Estimated by a model fitted to DFT

wurtzite AlN in P63mc, Ga on Al's site next to Sn on Al's site by ML-hybrid DFT (HSE06) → association energy (positive if bound) for Ga$_{Al}^{×}$ + Sn$_{Al}$′ -> (Ga$_{Al}$-Sn$_{Al}$)′ 0.06 eV
wurtzite GaN in P63mc, Sc on Ga's site next to interstitial N by ML-estimated hybrid DFT (HSE06) → association energy (positive if bound) for Sc$_{Ga}^{×}$ + N$_{i}^{×}$ -> (Sc$_{Ga}$-N$_{i}$)$^{×}$ 0.52 eV
alpha-quartz silica in P3$_2$21, F$_{i}$–Li$_{i}$ by surrogate hybrid DFT (HSE06) → association energy (positive if bound) for Fermi energy at the valence band edge -0.67 eV
hafnium oxide in Pca2$_1$, nitrogen interstitial migration, polar orthorhombic, 3+ charge state by surrogate DFT (r2SCAN) → migration barrier 0.9 eV
monoclinic zirconia, C$_{Zr}$–C$_{i}$ by ML-hybrid DFT (HSE06) → association energy (positive if bound) for C$_{Zr}^{×}$ + C$_{i}^{••••}$ -> (C$_{Zr}$-C$_{i}$)$^{••••}$ 2.77 eV
3C-silicon carbide, B$_{C}$–Sc$_{C}$ by ML-estimated hybrid DFT (HSE06) → association energy (positive if bound) for Fermi energy at the valence band edge 1.12 eV
wurtzite ZnO in P63mc, interstitial Li next to interstitial Zn by ML-predicted hybrid DFT (HSE06) (remark: shallow levels aren't counted) → (+3/+1) thermodynamic transition level above the valence band edge 2.28 eV
c-boron nitride, Al$_{B}$–Ni$_{i}$ by estimated hybrid DFT (HSE06) (remark: shallow levels aren't counted) → (+1/0) thermodynamic transition level above the valence band edge 3.04 eV